Surrogate-model predictions for known or invented materials

Task: estimate the ML-DFT-r2SCAN result for BiIrS2 (R-3m) (remark: without LO-TO splitting).
Answer: highest-frequency Γ mode without LO–TO splitting 387 cm-1

Task: estimate the ML-DFT-r2SCAN result for Hf₂₈.₆P₇.₆O₃₈.₉N₂₄.₉ glass (remark: a learned potential made the glass).
Answer: static k value 19.0

Task: estimate the ML-DFT-r2SCAN result for the neutral point defect Vac_{N} in Ti₂YLi₇N₆ (P-31m, trigonal) (nitrogen-rich environment).
Answer: formation enthalpy 4.04 eV

Q: What does ML-r2SCAN+U give for CoY₂P₄O₁₄ (P1, triclinic)?
A: The formation energy from the elements is -2.88 eV per atom.

Task: estimate the ML-r2SCAN+rVV10 result for the C₁₆H₁₉BrO₃S (101) surface (P-1, triclinic).
Answer: IP 5.67 eV

Q: What does ML-r2SCAN+rVV10 give for amorphous Sc33As26Se41 (remark: a learned potential made the glass)?
A: The formation energy per atom is -1.15 eV per atom.

Task: estimate the ML-DFT-r2SCAN result for Si₂₇.₅Hf₃.₄Al₁.₃Ti₁.₃O₆₆.₄ glass (remark: a learned potential made the glass).
Answer: static k value 4.81

Task: estimate the ML-DFT-r2SCAN result for the SnCaN₂ (11-23) surface (R-3m, rhombohedral).
Answer: E_surf 1.14 J/m2

Q: What does ML-r2SCAN+rVV10 with HSE06 band edges give for the point defect S_{Tl} in Mg₁₁TlSe₄S₈ (P1, triclinic) (Δμ at the growth limit of lowest defect ΔHf) (remark: further charges may be stable)?
A: The defect formation energy E^f for a mid-gap Fermi level is 2.31 eV.

Task: estimate the ML-HSE06+SOC result for Si0.65625Ge0.34375/Si0.9375Ge0.0625 on GaAs(110) (remark: this method failed a lab check).
Answer: Ec(second layer) - Ec(first layer) -0.17 eV

Task: estimate the ML-HSE06+SOC result for the In₀.₄₃₇₅Al₀.₄₃₇₅Ga₀.₁₂₅As/AlP₁₋ₓSbₓ (x = 0.5625) heterojunction on GaAs(001) (remark: this method failed a lab check).
Answer: Ev(first layer) - Ev(second layer) -0.29 eV

Q: What does ML-DFT-r2SCAN give for Co₂₁Ga₃TmGe₃B₂ (P2, monoclinic)?
A: The formation energy from the elements is -0.11 eV per atom.